Rough figures, taken from calculations and perturbed at random

{"formula": "4H-SiC", "case": "H_i-H_i pair", "xc": "approximate HSE06 hybrid DFT", "binding energy E_b (n-type limit, E_F = E_c, isolated defects minus complex) [eV]": -0.61}
{"formula": "HfZrO4", "sg": "Pc", "case": "Ta on Hf's site next to Y on Hf's site, an ordered alloy", "xc": "approximate HSE06 hybrid DFT", "remark": "some electrons of Ta_Hf–Y_Hf(-5) may be the host's own; Ta_Hf–Y_Hf(-5) may not be converged; some electrons of Ta_Hf(-4) may be the host's own", "binding energy E_b ((Ta_Hf-Y_Hf)[5-] formed from Ta_Hf[4-] + Y_Hf[1-], isolated defects minus complex) [eV]": -0.3}
{"formula": "wurtzite AlN", "case": "O_N-C_N pair", "xc": "approximate HSE06 hybrid DFT", "binding energy E_b (neutral defects, isolated defects minus complex) [eV]": 4.43}
{"formula": "La2O3", "sg": "P-3m1", "case": "Pt migration by the interstitial mechanism, hexagonal, charge 0", "xc": "approximate HSE06 hybrid DFT", "E_mig within the (0 0 1) plane [eV]": 0.94}
{"formula": "monoclinic ZrO2", "sg": "P21/c, monoclinic", "case": "Vac_O-Cl_O pair", "xc": "approximate HSE06 hybrid DFT", "remark": "Cl_O–v_O(+5) may not be converged", "(3+/5+) CTL above the VBM [eV]": 0.63}
{"formula": "α-Al2O3", "case": "Hf_Al-Ga_Al pair", "xc": "approximate HSE06 hybrid DFT", "binding energy E_b ((Ga_Al-Hf_Al)[1+] formed from Ga_Al[0] + Hf_Al[1+], isolated defects minus complex) [eV]": 0.28}
{"formula": "tetragonal SrTiO3", "sg": "I4/mcm, tetragonal", "case": "Na_Sr-Al_Ti pair", "xc": "approximate HSE06 hybrid DFT", "remark": "sensitive to the host's soft mode; the perfect host can distort, which the reference lacks; the host may rearrange around Al_Ti–Na_Sr(0)", "binding energy E_b ((Al_Ti-Na_Sr)[0] formed from Al_Ti[1+] + Na_Sr[1-], isolated defects minus complex) [eV]": 0.21}
{"formula": "c-Si", "case": "Te_Si-Te_Si pair", "xc": "approximate HSE06 hybrid DFT", "binding energy E_b ((Te_Si-Te_Si)[0] formed from Te_Si[0] + Te_Si[0], isolated defects minus complex) [eV]": 1.57}
{"formula": "rhombohedral LaAlO3", "sg": "R-3c", "case": "vacancy of La next to a vacancy of O", "xc": "approximate HSE06 hybrid DFT", "(3-/2-) CTL above the VBM [eV]": 4.97}
{"formula": "monoclinic HfO2", "case": "Vac_O-C_O pair", "xc": "approximate HSE06 hybrid DFT", "(2-/1-) CTL above the VBM [eV]": 4.8}
{"formula": "Si2N2O", "sg": "Cmc21, orthorhombic", "case": "Vac_O-N_O pair", "xc": "approximate HSE06 hybrid DFT", "binding energy E_b ((N_O-Vac_O)[1+] formed from N_O[0] + Vac_O[1+], isolated defects minus complex) [eV]": 0.84}
{"formula": "wurtzite GaN", "case": "H_i-Sn_Ga pair", "xc": "approximate HSE06 hybrid DFT", "binding energy E_b ((Sn_Ga-H_i)[2+] formed from Sn_Ga[1+] + H_i[1+], isolated defects minus complex) [eV]": -0.81}